Estimated by a model fitted to DFT

Calculations on N migration by the interstitial mechanism in ZrO2 (space group P42/nmc) (tetragonal, charge -1) with surrogate HSE06 yield a kinetic barrier to long-range diffusion of 1.23 eV.